Rough figures, taken from calculations and perturbed at random

We ran approximate DFT-r2SCAN on Zn migration by the interstitial mechanism in MoS2 (P63/mmc) (bulk 2H, charge +2) and found that its migration barrier in the (0 0 1) plane is 0.2 eV.

When interstitial Zr (Zrᵢ) diffusion in bulk 2H-WSe₂ (P6₃/mmc, no. 194) (+2 charge state, unpaired electrons: 2) is calculated with approximate DFT-r2SCAN (remark: r2SCAN's barrier changed by -0.15 eV from the smaller supercell to the larger, so it may not be converged in the cell's size), the migration barrier in the (0 0 1) plane is 1.12 eV.

When In migration by the interstitial mechanism in YOF (R-3m) (rhombohedral, charge +1) is calculated with approximate DFT-r2SCAN, the migration barrier in the (0 0 1) plane is 1.16 eV.

When interstitial Ag (Agᵢ) diffusion in rutile TiO₂ (P4₂/mnm, no. 136) (+1 charge state) is calculated with approximate DFT-HSE06, the migration energy along [0 0 1] is 1.13 eV.

We ran approximate DFT-r2SCAN on interstitial Cu (Cuᵢ) diffusion in corundum Al₂O₃ (R3̄c, no. 167) (+2 charge state, unpaired electrons: 1) and found that its three-dimensional migration energy is 1.87 eV.

We ran approximate DFT-r2SCAN on interstitial As (Asᵢ) diffusion in β-Ga₂O₃ (C2/m, no. 12) (+3 charge state) and found that its migration energy along [0 1 0] is 0.89 eV.

We ran approximate DFT-HSE06 on vanadium migration by the interstitial mechanism in ZnTe (F-43m) (zinc-blende, charge +2, unpaired electrons: 3) (remark: The search reached its limit of time before it had tried every likely hop, so a lower path is likelier than usual) and found that its three-dimensional migration energy is 1.32 eV.

We ran approximate DFT-HSE06 on interstitial Co (Coᵢ) diffusion in orthorhombic YF₃ (Pnma, no. 62) (neutral, unpaired electrons: 1) and found that its migration energy along [0 1 0] is 0.37 eV.